Surrogate-model predictions

Crystal & Case & Functional & Remark & Ε(+2/+1) − E_V [eV] \\
\hline
monoclinic HfO2 & complex of As at an O site and N at an O site & surrogate HSE06 & shallow levels aren't counted & 2.69 \\